O$_4$Rb$_2$W (space group C2/m) by ML-r2SCAN+rVV10 -> electron band mass 0.59 m₀
BaZr2In2N2O5 (space group P-1) by ML-HSE06 with spin-orbit coupling where it matters, over all directions -> electron band mass 0.45 m₀
Cr$_2$F$_4$KO$_4$S (space group P$\bar{1}$) by ML-r2SCAN+U -> hole effective mass 17.2 m₀
As$_2$H$_5$Ir (space group P$\bar{4}$) by ML-r²SCAN -> hole effective mass 0.77 m₀